Estimated by a model fitted to DFT

Crystal & Method & Work of separation (WoS) [J/m^2] \\
\hline
tantalum(110) with a niobium arsenide (001) overlayer & estimated r2SCAN+rVV10 & 4.97 \\
Zr$_5$Te$_4$(100) with a Sb$_2$Te(0001) overlayer & estimated r2SCAN+rVV10 & 0.41 \\
ScPt$_3$(111) with an antimony(0001) overlayer & estimated r2SCAN+rVV10 & 1.79 \\
Fm-3m Pb(100) on P42/mnm RuO2(100) & estimated r2SCAN+rVV10 & 1.13 \\